Estimates, from a fitted model

# ML-estimated volume per atom [Å³]; ML-estimated thermal conductivity [W/mK]; ML-estimated energy of formation [eV per atom]; ML-estimated bulk modulus B [GPa]; ML-estimated Debye temperature θ_D [K]
FeCoAs: 12.66, 4.59, -0.21, 136, 343
Br6Ce2O19: 15.37, 1.56, -0.67, 30.0, 241
Sr2Ni3F10: 13.11, 2.90, -3.02, 76, 384
Ca0.97Ba0.03TiO3: 11.29, 3.81, -3.45, 175, 624
SrBaAl2Sn2N6: 14.72, 3.19, -0.90, 118, 446
KGdSe2: 29.4, 2.30, -1.98, 38.0, 226
Ti6Se2H4SNCl5: 15.53, 2.69, -1.36, 46.2, 306
Eu0.08Gd1.92CuO4: 12.79, 6.3, -2.95, 142, 389